Estimated by a model fitted to DFT

LaRh₂(110)/YFeO₃(100) junction; ML-estimated r2SCAN+rVV10 (remark: this method failed a lab check: work of separation); work per unit area to separate the interface into two free surfaces 2.61 J/m²
NbAs(103)/TlF₃(101) junction; ML-estimated r2SCAN+rVV10 (remark: this method failed a lab check: work of separation); work per unit area to separate the interface into two free surfaces 2.29 J/m²
Pm-3m TmIn3(110) on I-42d AgAlTe2(101); ML-estimated r2SCAN+rVV10 (remark: this method failed a lab check: work of separation); work per unit area to separate the interface into two free surfaces 1.2 J/m²
Ti₃SiC₂(0001)/NbB₂(0001) junction; ML-estimated r2SCAN+rVV10; work per unit area to separate the interface into two free surfaces 7.35 J/m²
Ti₅Si₃(10-10)/AuZn(110) junction; ML-estimated r2SCAN+rVV10; work per unit area to separate the interface into two free surfaces 3.48 J/m²
TaS₂(0001)/Si(111) junction; ML-estimated r2SCAN+rVV10 (remark: this method failed a lab check: work of separation); work per unit area to separate the interface into two free surfaces 1.6 J/m²
P4/mmm MnAl(001) on Pa-3 PdSb2(110); ML-estimated r2SCAN+rVV10; work per unit area to separate the interface into two free surfaces 2.66 J/m²
P4/mbm Nb3Si2(110) on R-3m Ti5Al2C3(0001); ML-estimated r2SCAN+rVV10; work per unit area to separate the interface into two free surfaces 4.13 J/m²
Ta(110)/Hf₅Ge₃(10-11) junction; ML-estimated r2SCAN+rVV10; work per unit area to separate the interface into two free surfaces 3.81 J/m²
R-3m LaSb5O12(10-14) on R-3m RbLaO2(0001); ML-estimated r2SCAN+rVV10; work per unit area to separate the interface into two free surfaces 0.61 J/m²
Ni(111) on IrO2(101) (rutile structure); ML-estimated r2SCAN+rVV10 (remark: this method has passed no lab check, and failed one on pairs that react); reversible work per unit area to separate the interface into two free surfaces 3.09 J/m²
P-1 In4Sn3O12(01-1) on P-3m1 PtS2(0001); ML-estimated r2SCAN+rVV10; work per unit area to separate the interface into two free surfaces 0.5 J/m²
SnS₂(0001)/Sr₂ZnN₂(001) junction; ML-estimated r2SCAN+rVV10; work per unit area to separate the interface into two free surfaces 0.71 J/m²
R-3m RbHoSe2(11-20) on Imm2 SrSi6N8(010); ML-estimated r2SCAN+rVV10; work per unit area to separate the interface into two free surfaces 0.98 J/m²
KNiF₃(100)/SrBi₂Ta₂O₉(100) junction; ML-estimated r2SCAN+rVV10; work per unit area to separate the interface into two free surfaces 1.15 J/m²
P63/mmc Hf(10-10) on Cmcm LaRh(010); ML-estimated r2SCAN+rVV10; work per unit area to separate the interface into two free surfaces 2.6 J/m²
Ir(110)/V₂C(110) junction; ML-estimated r2SCAN+rVV10; work per unit area to separate the interface into two free surfaces 6.95 J/m²
Sn(100) on VSi2(0001) (C40 structure); ML-estimated r2SCAN+rVV10 (remark: this method has passed no lab check, and failed one on pairs that react); reversible work per unit area to separate the interface into two free surfaces 1.67 J/m²
Ba(110) on SnO2-ended BaSnO3(001) (cubic perovskite structure); ML-estimated r2SCAN+rVV10 (remark: this method failed a lab check: a work of adhesion's change between two substrates); reversible work per unit area to separate the interface into two free surfaces 2.88 J/m²
FePt(001)/PtGe₂(010) junction; ML-estimated r2SCAN+rVV10; work per unit area to separate the interface into two free surfaces 3.28 J/m²
F-43m NdPdBi(100) on R-3m AgInO2(01-12); ML-estimated r2SCAN+rVV10; work per unit area to separate the interface into two free surfaces 1.62 J/m²
NiSi₂(110)/AlSb(110) junction; ML-estimated r2SCAN+rVV10 (remark: this method failed a lab check: work of separation); work per unit area to separate the interface into two free surfaces 1.08 J/m²
V₂C(010)/BaAu₂O₄(110) junction; ML-estimated r2SCAN+rVV10 (remark: this method failed a lab check: work of separation); work per unit area to separate the interface into two free surfaces 4.27 J/m²
PtCoO₂(01-12)/Pd₇Se₄(010) junction; ML-estimated r2SCAN+rVV10; work per unit area to separate the interface into two free surfaces 1.56 J/m²